Surrogate-model predictions

compound	theory	remark	result
corundum-type Cr<sub>2</sub>O<sub>3</sub>(01-12)/cubic Rb<sub>2</sub>S(111) interface	ML-r²SCAN+rVV10	-	work per unit area to separate the interface into two free surfaces 0.48 J/m²
hexagonal WC(11-20)/tetragonal NbRu(101) interface	ML-r²SCAN+rVV10	-	work per unit area to separate the interface into two free surfaces 5.01 J/m²
Cmce Ga(001) on C2/m In2Ge2O7(010)	ML-r²SCAN+rVV10	this method failed a lab check: work of separation	work per unit area to separate the interface into two free surfaces 1.53 J/m²
Pd(111) on SrF2(110) (fluorite structure)	ML-r²SCAN+rVV10	this method failed a lab check: a work of adhesion's change between two substrates	reversible work per unit area to separate the interface into two free surfaces 0.58 J/m²
cubic Ca(110)/cubic AuZn(110) interface	ML-r²SCAN+rVV10	-	work per unit area to separate the interface into two free surfaces 2.59 J/m²
L12 Ni<sub>3</sub>Si(110)/tetragonal CuAu(001) interface	ML-r²SCAN+rVV10	-	work per unit area to separate the interface into two free surfaces 4.07 J/m²
Pt(001)/TiO<sub>2</sub>(110) (rutile type)	ML-r²SCAN+rVV10	this method failed a lab check: a work of adhesion's change between two substrates	reversible work per unit area to separate the interface into two free surfaces 1.12 J/m²
F-43m InAs(110) on Pnnm FeSe2(010)	ML-r²SCAN+rVV10	-	work per unit area to separate the interface into two free surfaces 0.63 J/m²